Estimated by a model fitted to DFT

## monoclinic HfO2, Ca-Ca pair (Ca_{Hf}–Ca_{Hf})
ML-predicted HSE results
binding energy (positive if they attract) (between neutral defects): 0.58 eV

## zincblende AlAs, C-Sr pair (C_{As}–Sr_{Al})
ML-estimated HSE results
binding energy (positive if they attract) (C_As(-1) + Sr_Al(+1) → C_As–Sr_Al(0)): 0.85 eV

## hexagonal La2O3, S-Na pair (S_{O}–Na_{i})
ML-HSE results
binding energy (positive if they attract) (S_O(0) + Na_i(-1) → S_O–Na_i(-1)): 0.4 eV

## 2H-AlN, Hf-Sn pair (Hf_{Al}–Sn_{Al})
ML-predicted HSE results
binding energy (positive if they attract) (Hf_Al(0) + Sn_Al(-1) → Hf_Al–Sn_Al(-1)): 1.21 eV